# Properties predicted by machine learning for possibly hypothetical materials (not simulated directly)

- (10-1)-oriented FeGeF<sub>6</sub> surface (P-1), from the bulk band edges: ML-HSE06 IP 7.43 eV
- (21-30)-oriented LaBr<sub>3</sub> surface (P6<sub>3</sub>/m), from the bulk band edges: ML-r2SCAN+rVV10 IP 7.48 eV
- (100)-oriented RuSe<sub>2</sub> surface (Pna2<sub>1</sub>), from the bulk band edges: ML-HSE06 IP 5.71 eV
- Nd7YAl3B21O48 (P-1), (001) surface, from the bulk band edges: ML-r2SCAN (remark: 4f levels left out) IP 7.06 eV